Estimated by a model fitted to DFT

I4̄ Zr₃Te(110)/P4̄m2 InGaP₂(112) [zincblende (110)] interface / estimated r²SCAN+rVV10 (remark: this method failed a lab check: work of separation) / work per unit area to separate the interface into two free surfaces 3.53 J/m^2
Pm-3m PrHg(111) on Fm-3m ThN(111) / estimated r²SCAN+rVV10 / work per unit area to separate the interface into two free surfaces 1.98 J/m^2
R3̄ CaSnF₆(112̄0)/F4̄3m LuNiSb(110) interface / estimated r²SCAN+rVV10 / work per unit area to separate the interface into two free surfaces 1.25 J/m^2
spinel-type ZnAl₂O₄(001)–Ag(001) interface / estimated r²SCAN+rVV10 (remark: this method failed a lab check: a work of adhesion's change between two substrates) / reversible work per unit area to separate the interface into two free surfaces 0.81 J/m^2
P6₃mc InN(112̄0)/I4̄ ZnAl₂Te₄(100) interface / estimated r²SCAN+rVV10 / work per unit area to separate the interface into two free surfaces 0.48 J/m^2
R3̄m Ba₂NF(101̄4)/Fm3̄m LiBr(100) interface / estimated r²SCAN+rVV10 / work per unit area to separate the interface into two free surfaces 0.44 J/m^2
Cmcm ScGe(111)/Pm3̄m MgPd(110) interface / estimated r²SCAN+rVV10 / work per unit area to separate the interface into two free surfaces 2.14 J/m^2
R3̄ ZnTiO₃(0001)/Pnma SnS(100) interface / estimated r²SCAN+rVV10 / work per unit area to separate the interface into two free surfaces 0.61 J/m^2
P6₃mc ZnO(0001)B/F4̄3m BP(111)B interface / estimated r²SCAN+rVV10 / work per unit area to separate the interface into two free surfaces 2.06 J/m^2
Fm3̄m InTe(110)/P2₁3 CoSi(110) interface / estimated r²SCAN+rVV10 / work per unit area to separate the interface into two free surfaces 1.44 J/m^2
P4/mmm TiAlN2(001) [rock salt (100)] on Pm-3m YPt3(100) / estimated r²SCAN+rVV10 / work per unit area to separate the interface into two free surfaces 3.94 J/m^2
Fm3̄m PrH₂(110)/Cc Cu₂SiSe₃(010) interface / estimated r²SCAN+rVV10 (remark: this method failed a lab check: work of separation) / work per unit area to separate the interface into two free surfaces 1.69 J/m^2
P4/mmm FePd(001) on F-43m CdS(100) / estimated r²SCAN+rVV10 (remark: this method failed a lab check: work of separation) / work per unit area to separate the interface into two free surfaces 2.57 J/m^2
Pbcn V₂C(110)/P6₃/m Nb₃Se₄(101̄0) interface / estimated r²SCAN+rVV10 / work per unit area to separate the interface into two free surfaces 2.62 J/m^2
Fm3̄m Cu(110)/Fm3̄m Ac(100) interface / estimated r²SCAN+rVV10 / work per unit area to separate the interface into two free surfaces 2.7 J/m^2
Pnma Cr₃C(010)/P3̄m1 Ni₂In₃(0001) interface / estimated r²SCAN+rVV10 / work per unit area to separate the interface into two free surfaces 3.58 J/m^2